CaIn$_{4}$SnSe$_{8}$ (space group R3m) by ML-r2SCAN+rVV10 → lowest bare plasma energy over all polarisations 1.70 eV
CuAu(101) on Ti-ended Ti5Si3(10−11) (Mn5Si3 structure) by ML-r2SCAN+rVV10 (remark: this method failed a lab check) → work of adhesion (capped at twice the metal surface energy) 2.84 J/m2
Y$_{3}$TiSi$_{9}$Mo$_{2}$ (space group Pmmn) by ML-r2SCAN meta-GGA → ε$_{2}$ at 0.75 eV excluding the intraband (Drude) term 33.2
InZr$_{3}$N$_{5}$ (space group P6$_{3}$/mmc), In interstitial (In$_{\mathrm{i}}$), at the defect's most favorable μ limit by ML-r2SCAN with HSE06 band edges (remark: further charges may be stable) → defect formation energy ΔH$_{D}$,q (q = 0, E$_{F}$ = E$_{V}$) 4.19 eV
ScPdSb (space group F$\bar{4}$3m) by ML-r2SCAN meta-GGA → constant-volume specific heat (Cv, 298 K) 0.258 kJ/(kg K)
a-Ni$_{84}$Si$_{16}$ (2.172 g/cc) by ML-r2SCAN+rVV10 (remark: a learned potential made the glass) → mean bond length ⟨d⟩ 2.272 Å
Rb4MgU3O12 (space group Cc) by ML-r2SCAN shifted to the HSE06 gap → birefringence in the long-wavelength limit 0.0154
In$_{2}$S$_{3}$ (space group P$\bar{1}$), substitutional F on the S site (F$_{\mathrm{S}}$), at the defect's most favorable μ limit by ML-r2SCAN+rVV10 with HSE06 band edges (remark: further charges may be stable) → defect formation energy ΔH$_{D}$,q (q = +1, E$_{F}$ = E$_{V}$) -1.10 eV
Sn$_{2}$Co$_{3}$Si (space group P6$_{3}$/mmc) by ML-r2SCAN meta-GGA → lowest plasma frequency ω$_{p}$ 2.53 eV
Sr$_{3}$ScPd$_{4}$ (space group P4/mmm) by ML-r2SCAN meta-GGA → N(E$_{F}$) 0.426 per eV per atom
LaRh$_{9}$Si$_{2}$ (space group P4/mmm) by ML-r2SCAN meta-GGA → solar absorptance of an opaque sample 33.9 %
MgAuSb$_{2}$ (space group P4/nmm) by ML-r2SCAN+rVV10 → lowest plasmon energy 13.9 eV